Surrogate-model predictions

ML-predicted DFT (r2SCAN) gives Fe migration by the interstitial mechanism in HfO2 in P21/c (monoclinic, charge 0) a migration barrier of 2.28 eV.

estimated hybrid DFT (HSE06) predicts that the germanium–yttrium complex (Ge_Si–Y_C) in 4H-SiC in P6₃mc has an association energy (energy released on pairing) for neutral pair from neutral constituents of 0.25 eV.

estimated hybrid DFT (HSE06) predicts that interstitial Li next to interstitial O in alpha-Al2O3 in R-3c has an association energy (energy released on pairing) for Fermi level in the middle of the gap of 1.04 eV.